Surrogate-model predictions

tetragonal Hf3Si2 (110)/cubic La (111) stack | surrogate r²SCAN+rVV10 | ideal work of separation (W_sep): 3.18 J m-2
tetragonal MoO2 (100)/fcc Ac (111) stack | surrogate r²SCAN+rVV10 | ideal work of separation (W_sep): 2.73 J m-2